1. Ba7W4O19 (C2/m, no. 12): ML-DFT-r2SCAN hole mass 6.7 m_e
2. amorphous Si57Ca43 oxynitride with 37% N: ML-r²SCAN+rVV10 (remark: a learned potential made the glass) density 2.89 g/cm³
3. RhCuZn6 (Pmm2, no. 25), (0 0 1) slab: ML-RPBE adsorption energy of OH by RPBE 0.03 eV
4. Mg4Al2N (I41/amd, no. 141), (1 1 2) slab: ML-DFT-r2SCAN work function 3.53 eV
5. Ba2Te2S5 (P-1, no. 2), (1 0 -1) slab: ML-r²SCAN+rVV10 ionization energy 4.64 eV
6. I41/amd ThCl4(101) deposited on C2/c BiO2(001): ML-r²SCAN+rVV10 with HSE06 band edges valence offset (film less substrate) 0.09 eV
7. non-crystalline Ge28Sb23Te33S16: ML-r²SCAN+rVV10 (remark: a learned potential made the glass) formation energy 0.00 eV/atom
8. B16Al16As31N (Fmm2), (112) surface: ML-DFT-r2SCAN surface energy 1.05 J/m2
9. non-crystalline Si9Te8S83: ML-r²SCAN with HSE06's shift (remark: a learned potential made the glass; this method failed a lab check) predicted Tauc gap 1.80 eV
10. SrLa2Nb2WO12 (C2/c, no. 15): ML-DFT-HSE06 electronic permittivity 3.81
11. non-crystalline (Ta2O5)0.517(Al2O3)0.207(SiO2)0.276: ML-DFT-r2SCAN (remark: a learned potential made the glass) predicted gap with tail states 3.70 eV
12. C10H12O4N2 (P-1, no. 2), (0 1 0) slab, from the bulk band edges: ML-DFT-HSE06 ionization energy 6.20 eV
13. ordered CdTe0.25Se0.75 (P-43m, no. 215), neutral V(Se) defect, Se-rich conditions: ML-r²SCAN+rVV10 formation energy 2.98 eV
14. Y2MnCoSi2 (P-4m2, no. 115), (0 0 1) slab: ML-DFT-PBEsol work function 2.74 eV
15. VNi2Ga on Ge(110): ML-r²SCAN with HSE06 band edges (remark: this method failed a lab check) electron barrier 0.45 eV
16. RuSnMnAl (F-43m): ML-DFT-r2SCAN bulk modulus 140 GPa